## bilayer of CaPBr$_{3}$
ML-r2SCAN+rVV10 results
remark: this method failed a lab check
work of separation W$_{sep}$: 0.174 J/m2

## Ta4Co4Si7 (space group I4/mmm), (100) surface
ML-r2SCAN meta-GGA results
γ$_{surf}$: 2.34 J/m2